Estimated by a model fitted to DFT

We ran surrogate r2SCAN+rVV10 on R-3m KLaTe2(10-14) on P2/c ZnWO4(010) and found that its work of separation is 0.89 J/m2.

We ran surrogate r2SCAN+rVV10 on HfW2(100) [Fd-3m]/ScB2(11-20) [P6/mmm] and found that its work of separation is 5.46 J/m2.